Machine-learning estimates, not calculations

{"compound": "o-HfO2", "space_group": "Pca21", "system": "magnesium at the hafnium position complexed with nickel at the hafnium position", "method": "ML-estimated HSE", "remark": "shallow levels aren't counted", "transition level ε(-/0) measured from the VBM [eV]": 1.57}
{"compound": "As1 Ga1", "system": "oxygen at the arsenic position complexed with cobalt at an interstitial site", "method": "ML-predicted HSE", "remark": "shallow levels aren't counted", "transition level ε(0/2+) measured from the VBM [eV]": 0.44}
{"compound": "monoclinic ZrO2", "system": "carbon at the oxygen position complexed with zinc at the zirconium position", "method": "surrogate HSE", "remark": "shallow levels aren't counted", "transition level ε(4-/0) measured from the VBM [eV]": 3.69}
{"compound": "4H-SiC", "space_group": "P63mc", "system": "Ge on Si's site next to In on C's site", "method": "ML-HSE", "remark": "shallow levels aren't counted", "transition level ε(-/0) measured from the VBM [eV]": 1.65}
{"compound": "2H-WSe2", "space_group": "P63/mmc", "system": "Ta on W's site next to interstitial Se", "method": "ML-HSE", "remark": "shallow levels aren't counted", "transition level ε(-/0) measured from the VBM [eV]": 0.24}
{"compound": "Se1 Zn1", "system": "tellurium at the selenium position complexed with nitrogen at an interstitial site", "method": "ML-HSE", "remark": "shallow levels aren't counted", "transition level ε(0/+) measured from the VBM [eV]": 0.7}
{"compound": "α-quartz SiO2", "system": "phosphorus at the silicon position complexed with tellurium at the oxygen position", "method": "ML-HSE", "remark": "shallow levels aren't counted", "transition level ε(-/+) measured from the VBM [eV]": 5.43}
{"compound": "ordered Hf0.5Zr0.5O2", "space_group": "Pc", "system": "titanium at the zirconium position complexed with yttrium at the hafnium position, an ordered alloy", "method": "estimated HSE", "remark": "shallow levels aren't counted", "transition level ε(3-/2-) measured from the VBM [eV]": 5.33}
{"compound": "theta-Al2O3", "space_group": "C2/m", "system": "Cu on Al's site next to interstitial Ni", "method": "estimated HSE", "remark": "shallow levels aren't counted", "transition level ε(+/2+) measured from the VBM [eV]": 0.96}
{"compound": "Ga1 N1", "system": "carbon at an interstitial site complexed with sodium at an interstitial site", "method": "ML-estimated HSE", "remark": "shallow levels aren't counted", "transition level ε(2+/3+) measured from the VBM [eV]": 0.61}
{"compound": "β-Ga2O3", "space_group": "C2/m", "system": "Zr on Ga's site next to interstitial Mn", "method": "ML-estimated HSE", "remark": "shallow levels aren't counted", "transition level ε(2+/3+) measured from the VBM [eV]": 2.2}
{"compound": "cubic Y2O3", "space_group": "Ia-3", "system": "Mg on Y's site next to interstitial Mn", "method": "ML-predicted HSE", "remark": "shallow levels aren't counted", "transition level ε(+/2+) measured from the VBM [eV]": 2.1}
{"compound": "cubic Sc2O3", "system": "arsenic at the oxygen position complexed with an oxygen vacancy defect", "method": "ML-HSE", "remark": "shallow levels aren't counted", "transition level ε(3+/4+) measured from the VBM [eV]": 1.5}
{"compound": "Cd1 Te1", "system": "calcium at the cadmium position complexed with chlorine at an interstitial site", "method": "estimated HSE", "remark": "shallow levels aren't counted", "transition level ε(-/+) measured from the VBM [eV]": 0.59}
{"compound": "O1 Zn1", "system": "niobium at the zinc position complexed with copper at an interstitial site", "method": "ML-estimated HSE", "remark": "shallow levels aren't counted", "transition level ε(3+/4+) measured from the VBM [eV]": 1.12}
{"compound": "BN", "space_group": "F-43m", "system": "Fe on B's site next to interstitial O", "method": "estimated HSE", "remark": "shallow levels aren't counted", "transition level ε(-/0) measured from the VBM [eV]": 3.65}